Surrogate-model predictions

crystal	system	method	remark	result
monoclinic HfO2	O on Hf's site next to interstitial Na	ML-predicted HSE06	shallow levels aren't counted	ε(-3/-5) above the valence band maximum 5.62 eV
bulk 2H-MoS2	Cl_S-O_S pair	estimated HSE06	shallow levels aren't counted	+1/0 level below the conduction band minimum 0.56 eV